Surrogate-model predictions

ML-estimated r2SCAN+rVV10 predicts that YbIn (110)/HfB₂ (112̄0) has a work of separation of 2.8 J/m^2.
ML-estimated r2SCAN+rVV10 gives Fd-3m NdMg2(111) on I4/mmm In(001) a work of separation of 1.9 J/m^2.
ML-estimated r2SCAN+rVV10 predicts that GdSb (100)/HfSiO₄ (101) (remark: this method failed a lab check: work of separation) has a work of separation of 1.5 J/m^2.
ML-estimated r2SCAN+rVV10 gives Cu₃Ge (001)/ZrSiSe (001) a work of separation of 0.8 J/m^2.